Throughout this document, values are a machine-learned model's estimates of what the named functional would produce, not calculations or measurements. Some random noise has been added.

In the case of the Cu-Cr pair (Cu_i–Cr_Ge) in diamond-cubic germanium (Fd-3m, cubic), the E_bind (energy released on pairing) for neutral defects from ML-estimated HSE06 hybrid DFT is 1.9 eV.
Checked the ML-estimated HSE06 hybrid DFT total binding energy (neutral cluster relative to all its separate neutral parts, positive if bound) for the dopant-decorated vacancy N2GeV in diamond cubic elemental silicon and got 5.6 eV.
The table lists the ML-estimated HSE06 hybrid DFT interstitial detachment energy (cost of moving the added interstitial far from the cluster, all species neutral) for a vacancy with three S on neighbouring lattice sites in diamond-cubic Ge (Fd-3m) after capturing sodium at an interstitial site as about 2.8 eV.
ML-estimated HSE06 hybrid DFT predicts the binding energy (positive if they attract) (between neutral defects) for a substitutional tellurium impurity adjacent to a substitutional manganese impurity in diamond-cubic germanium (Fd-3m) to be 2.23 eV.
For the binding energy (positive if they attract) (between neutral defects) of the Al$_{i}$–Au$_{i}$ complex in zinc-blende Si$_{0.5}$Ge$_{0.5}$ (ordered arrangement of the alloy atoms), ML-estimated HSE06 hybrid DFT yields 1.36 eV.
Modelling the H_Ge–In_Ge center in zinc-blende Si0.5Ge0.5 (alloy in an ordered configuration) with ML-estimated HSE06 hybrid DFT, one finds that the complex binding energy (positive if bound) for neutral defects is about 1.34 eV.
At the ML-estimated HSE06 hybrid DFT level, the binding energy of the added interstitial for the Al_i defect held at a dopant-vacancy complex of composition Zn3V in diamond cubic Si (No. 227) (remark: all defects neutral) is about 3.2 eV.
For reference, the ML-estimated HSE06 hybrid DFT stepwise interstitial binding energy for an interstitial oxygen atom added to a vacancy decorated with two C on adjacent substitutional sites in diamond-cubic germanium (Fd3̄m, #227) (remark: all defects neutral) is about 2.56 eV.
With ML-estimated HSE06 hybrid DFT, the association energy for neutral defects (positive = bound) for the Nb-Hf pair (Nbᵢ–Hfᵢ) in zinc-blende Si₀.₅Ge₀.₅ (an ordered alloy) is about 1.1 eV.
For Nb on Si's site next to interstitial Na in zinc-blende SiGe (F-43m, an ordered alloy), we find the ML-estimated HSE06 hybrid DFT pair binding energy (neutral defects, energy released on pairing) to be about 1.3 eV.
The entry for the In-S pair (In_Ge–S_Ge) in zincblende SiGe (an ordered alloy) records the ML-estimated HSE06 hybrid DFT binding energy of the complex (> 0 is attractive) for neutral pair from neutral constituents as 1.39 eV.
